Values estimated by a neural network for possibly hypothetical materials:

According to ML-r2SCAN with HSE06 band edges, As_i in tetragonal ordered AlAs0.5P0.5 (P-4m2, no. 115) (optimal growth conditions for forming the defect) (remark: further charges may be stable) has a midgap formation energy of 3.57 eV. According to ML-r2SCAN with HSE06 band edges, F_O in rhombohedral PtMgSr3O6 (R-3c, no. 167) (optimal growth conditions for forming the defect) (remark: further charges may be stable) has a midgap formation energy of 2.00 eV. According to ML-r2SCAN with HSE06 band edges, Zr_Zn in rhombohedral ZrZnN2 (R-3m, no. 166) (optimal growth conditions for forming the defect) (remark: further charges may be stable) has a midgap formation energy of 0.45 eV. At the ML-r2SCAN+rVV10 with HSE06 band edges level, V_Be in zinc-blende beryllium telluride (optimal growth conditions for forming the defect) (remark: further charges may be stable) shows a midgap formation energy of 0.48 eV. At the ML-r2SCAN with HSE06 band edges level, Sc_Ga in trigonal Ga2Sc4O9 (P-3c1, no. 165) (optimal growth conditions for forming the defect) (remark: further charges may be stable) shows a midgap formation energy of 0.03 eV. At the ML model of the study of a defect (r2SCAN, against HSE06's band edges) level, Na_i in monoclinic NiLaN3 (C2/m, no. 12) (remark: further charges may be stable) shows a defect formation energy E_f (EF at midgap, most favorable chemical potentials) of 0.71 eV. At the ML-r2SCAN with HSE06 band edges level, F_O in Ga2SrSi2O8 feldspar (optimal growth conditions for forming the defect) (remark: further charges may be stable) shows a midgap formation energy of 0.56 eV. According to ML-r2SCAN+rVV10 with HSE06 band edges, Mg_Al in tetragonal Al2CaTe4 (P4/nbm, no. 125) (optimal growth conditions for forming the defect) (remark: further charges may be stable) has a midgap formation energy of 0.38 eV. According to ML-r2SCAN with HSE06 band edges, O_i in triclinic C8H5BrO4 (P-1, no. 2) (optimal growth conditions for forming the defect) (remark: further charges may be stable) has a midgap formation energy of 1.42 eV. According to ML-r2SCAN with HSE06 band edges, Mg_Ga in hexagonal gallium nitride (GaN) (P63mc, no. 186) (optimal growth conditions for forming the defect) (remark: further charges may be stable) has a midgap formation energy of 0.83 eV. At the ML-r2SCAN with HSE06 band edges level, Mg_Y in monoclinic Y2OSe2 (P21/c, no. 14) (optimal growth conditions for forming the defect) (remark: further charges may be stable) shows a midgap formation energy of 0.37 eV. At the ML-r2SCAN with HSE06 band edges level, Sb_C in monoclinic La3CF5 (C2/c, no. 15) (optimal growth conditions for forming the defect) (remark: further charges may be stable) shows a midgap formation energy of 2.28 eV. At the ML-r2SCAN with HSE06 band edges level, S vacancy in Sr2Ca3B10Rh10S35 (R-3c) (in the growth that favours it most) (remark: further charges may be stable) shows a midgap formation energy of 1.85 eV. At the ML-r2SCAN+rVV10 with HSE06 band edges level, S_As in tetragonal Ga2FeAsS2 (I-4m2, no. 119) (optimal growth conditions for forming the defect) (remark: further charges may be stable) shows a midgap formation energy of 0.43 eV. At the ML model of the study of a defect (r2SCAN, against HSE06's band edges) level, Te_i in cubic magnesium selenide (MgSe) (F-43m, no. 216) (remark: further charges may be stable) shows a defect formation energy E_f (EF at midgap, most favorable chemical potentials) of 2.53 eV. According to ML-r2SCAN+rVV10 with HSE06 band edges, F_S in monoclinic InSbS (C2/m, no. 12) (optimal growth conditions for forming the defect) (remark: further charges may be stable) has a midgap formation energy of 1.16 eV.